Values estimated by a neural network for real and hypothetical materials (not calculations):

Task: estimate the ML-HSE06 result for SrGaF5 (P2_12_12_1).
Answer: estimated band gap 8.46 eV